Surrogate-model predictions

## Ibam Ti6Ge5(010) on Pnma Pd3B(001)
ML-predicted r2SCAN+rVV10 results
interface separation energy: 3.25 J m-2

## Fm-3m TbTe(100) on P-3m1 HfS2(0001)
ML-predicted r2SCAN+rVV10 results
remark: this method failed a lab check: work of separation
interface separation energy: 0.72 J m-2

## Fm-3m ThSe(100)/I4/mcm Mo5Si3(100) junction
ML-predicted r2SCAN+rVV10 results
interface separation energy: 2.85 J m-2

## interface between Tl(0001) and Ru-terminated RuSi(111)
ML-predicted r2SCAN+rVV10 results
remark: this method has passed no lab check, and failed one on pairs that react
work of interfacial separation per unit area: 1.86 J m-2

## P63/mmc Re(10-10)/Pnma TiB(210) junction
ML-predicted r2SCAN+rVV10 results
interface separation energy: 5.73 J m-2

## P6/mmm NbAu2(11-20)/Pnma SrHfO3(010) junction
ML-predicted r2SCAN+rVV10 results
remark: this method failed a lab check: work of separation
interface separation energy: 1.92 J m-2

## Fm-3m Cs2GeF6(110)/P4/nmm AcOBr(001) junction
ML-predicted r2SCAN+rVV10 results
interface separation energy: 0.33 J m-2

## I4/mmm NbPd3(101) on P-3m1 CaI2(0001)
ML-predicted r2SCAN+rVV10 results
remark: this method failed a lab check: work of separation
interface separation energy: 0.59 J m-2

## Fm-3m TaN(100)/P63/mmc Tl(0001) junction
ML-predicted r2SCAN+rVV10 results
interface separation energy: 1.02 J m-2

## Pnma LaInO3(100)/Pnma CaSnO3(001) junction
ML-predicted r2SCAN+rVV10 results
interface separation energy: 2.71 J m-2

## C2/m TiO(20-1)/P63/mmc Tc(10-11) junction
ML-predicted r2SCAN+rVV10 results
interface separation energy: 3.62 J m-2

## Fd-3m PrPt2(100)/Pmmn RuB2(001) junction
ML-predicted r2SCAN+rVV10 results
interface separation energy: 3.31 J m-2

## Fm-3m LaTe(100)/P6/mmm HfB2(0001) junction
ML-predicted r2SCAN+rVV10 results
interface separation energy: 2.64 J m-2

## P2/c GdTaO4(001)/Cm AlGa3N4(010) [wurtzite (11-20)] junction
ML-predicted r2SCAN+rVV10 results
interface separation energy: 2.52 J m-2

## Fm-3m KF(100)/Fd-3m ZnGa2O4(100) junction
ML-predicted r2SCAN+rVV10 results
interface separation energy: 0.52 J m-2

## R-3m PtCoO2(01-12) on Pm-3m NdHg(111)
ML-predicted r2SCAN+rVV10 results
interface separation energy: 2.92 J m-2